Estimates for ideal, clean interfaces

{"compound": "MnIr(110)/ZnSiO3(110) interface", "method": "surrogate r²SCAN+rVV10", "remark": "this method failed a lab check: work of separation", "interfacial work of separation [J m-2]": 1.66}
{"compound": "P63/mmc Ti(10-10) on Im-3m Li(110)", "method": "surrogate r²SCAN+rVV10", "interfacial work of separation [J m-2]": 1.9}